Estimates, from a fitted model

Table. ML-estimated volume per atom [Å³].
CrMnS = 14.51
Pr2ZnO4 = 14.34
Sr2MnCrO6 = 11.53
EuAgSb3S6 = 24.0
SnB20Rh21 = 10.30
Au(OI3)2 = 31.9
Cl6RhGe6NbSc2O2 = 22.1
Sn0.56Ge0.44Sb2Te4 = 31.2
LaGdZn2As2O2 = 18.36
Na0.97Ag0.03ErSe2 = 25.0
MoH5C6O3F2.3Cl0.7 = 11.80
AgTaCl6 = 25.4
Tl3Cr2SeO3F11 = 15.68
SnSi3C6H13F4 = 11.51
C2/m P3W2 = 14.90
Gd3Ge2Sb4S13Cl3 = 23.7
Sr2CdClO2 = 19.07
Na2Ta2H19C3NO12 = 9.38
Cs2FeH4(SO5)2 = 13.94
Ga4Ru5 = 13.97
Ba11Re4O24 = 15.89
C4H7P2O6IS2 = 13.33
KCu3Ru4O12 = 10.47
CsF3C2S3 = 21.3